# Estimates from a network trained on simulations for possibly hypothetical materials

| formula | symmetry | case | theory | remark | result |
|---|---|---|---|---|---|
| BeGeS2 | R-3m | oxygen on the sulfur site | ML-r²SCAN+rVV10 with HSE06 band edges | further charges may be stable | (0/1-) acceptor level above the valence band 1.11 eV |
| CaYON | P4/mmm | - | ML-r2SCAN meta-GGA | without LO-TO splitting | maximum zone-center phonon frequency (no LO-TO splitting) 397 cm^-1 |
| AuHg2AlS4 | Cm | (0 0 1) surface | ML-r2SCAN meta-GGA | - | surface energy 0.18 J m-2 |
| SmAgSe2 | P-42_1m | neutral selenium monovacancy, Se-rich | ML-r2SCAN meta-GGA | - | energy of formation 3.04 eV |
| Ta4C3N | R-3m | C and N on each other's sites, charge: 0 | ML-r2SCAN meta-GGA | - | total energy change on exchanging the positions of two nearby atoms -0.25 eV |
| Rb2(H3PO4)(TeO4) | Pc | - | ML-HSE06 hybrid DFT | - | predicted band gap E_g 5.26 eV |
| a-SiO2 with a Re3Pt metal gate | - | - | ML-r2SCAN meta-GGA | a learned potential made the glass; this method failed a lab check | WF_eff 4.55 eV |
| Fr2AuCl5 | I4mm | - | ML-r²SCAN+rVV10 | - | formation energy per atom -1.45 eV/atom |